Estimates, from a fitted model

# ML-estimated fundamental band gap [eV]; ML-estimated modulus of compression [gigapascals]; ML-estimated energy of formation [eV per atom]
AlGaSb2 (F-43m): 1.18 57 -0.24
Sn0.88Bi0.12O2: 3.73 200 -1.89
Al0.15In0.85P: 1.75 72 -0.41
Fe6Au2PtO8: 1.22 170 -1.19
WRe0.001Se1.999: 1.53 51 -0.65
Mg2.68Sn0.32Sb4: 0.65 44 -0.31
Sr2Cu2HfSe5: 1.34 51 -1.43
YLuO3: 5.89 160 -3.92
K2CrS4 (Pnma): 1.58 18 -1.01
Te3H2S10: 2.03 14 0.01
TeI2 (tellurium(II) iodide): 1.48 13 -0.09
CaBiFO2: 3.52 56 -2.55
Rb4CdI6: 4.11 11 -1.48
InAg3Se3: 0.97 40 -0.32
CuAuS4: 0.94 48 -0.12
SmGaS3: 2.45 72 -1.66